Machine-learning estimates, not calculations

ML-r2SCAN+rVV10 predicts that the ScPt (111)/ZrTe2 (0001) interface has a work per unit area to separate the interface into two free surfaces of 1.33 J m⁻².

ML-r2SCAN+rVV10 gives the TaN (10-10) [P-6m2]/Nb2O5 (100) interface (remark: this method failed a lab check: work of separation) a work per unit area to separate the interface into two free surfaces of 1.33 J m⁻².

ML-r2SCAN+rVV10 gives Pm-3n V3Si(100) on P213 RuSi(100) (remark: this method failed a lab check: work of separation) a work per unit area to separate the interface into two free surfaces of 5.13 J m⁻².

ML-r2SCAN+rVV10 gives R-3m NaScO2(10-11) on P4mm PbTiO3(100) a work per unit area to separate the interface into two free surfaces of 1.32 J m⁻².

ML-r2SCAN+rVV10 predicts that Rh(001) on Li2O(111) (antifluorite structure) (remark: this method failed a lab check: a work of adhesion's change between two substrates) has a reversible work per unit area to separate the interface into two free surfaces of 1.05 J m⁻².

ML-r2SCAN+rVV10 gives P63/mmc PtSb(10-10) on Pmn21 TaIrTe4(001) a work per unit area to separate the interface into two free surfaces of 0.38 J m⁻².

ML-r2SCAN+rVV10 predicts that Fm-3m PmPo(100) on I-4 Ni3P(110) has a work per unit area to separate the interface into two free surfaces of 1.81 J m⁻².

ML-r2SCAN+rVV10 predicts that the PdTe (10-10)/ZnSnP2 (110) interface (remark: this method failed a lab check: work of separation) has a work per unit area to separate the interface into two free surfaces of 1.07 J m⁻².

ML-r2SCAN+rVV10 predicts that Pm-3m YbHg(111) on Pa-3 PdAs2(111) has a work per unit area to separate the interface into two free surfaces of 2.66 J m⁻².

ML-r2SCAN+rVV10 predicts that the Ag (110)/Pr2O2S (0001) interface (remark: this method failed a lab check: work of separation) has a work per unit area to separate the interface into two free surfaces of 0.79 J m⁻².

ML-r2SCAN+rVV10 gives the Ti9Se2 (010)/V5Si3 (100) interface a work per unit area to separate the interface into two free surfaces of 3.42 J m⁻².

ML-r2SCAN+rVV10 gives the PtSn2 (111)/NiGe (101) interface a work per unit area to separate the interface into two free surfaces of 1.7 J m⁻².

ML-r2SCAN+rVV10 predicts that the ZrB12 (111)/MgTiO3 (0001) interface (remark: this method failed a lab check: work of separation) has a work per unit area to separate the interface into two free surfaces of 1.12 J m⁻².

ML-r2SCAN+rVV10 gives the ZnSe (100)/InP (110) interface a work per unit area to separate the interface into two free surfaces of 0.61 J m⁻².

ML-r2SCAN+rVV10 gives the Ho (10-10)/BaMg2As2 (10-11) interface (remark: this method failed a lab check: work of separation) a work per unit area to separate the interface into two free surfaces of 1.29 J m⁻².

ML-r2SCAN+rVV10 gives the Zr3Al3C5 (0001)/BiTi8O7 (010) interface a work per unit area to separate the interface into two free surfaces of 2.13 J m⁻².